Neural-network predictions for real and hypothetical materials

According to ML-r2SCAN shifted to the HSE06 gap, F8 Sc1 Sr2 (C2/m) has a linear absorption coefficient (direct transitions, 589 nm) of 0.0 per μm.

According to ML-DFT (r2SCAN), CaPd5P2 (Immm) has an elastic modulus (E) of 92 GPa.

According to ML-r2SCAN+rVV10, the cubic Li3NbO4 (110)/orthorhombic Bi2SiO5 (110) interface has a minimum interfacial distance of 1.94 angstrom.

According to ML-DFT (r2SCAN), In1 La1 Sb2 (Pnma) has an elastic modulus (E) of 72 GPa.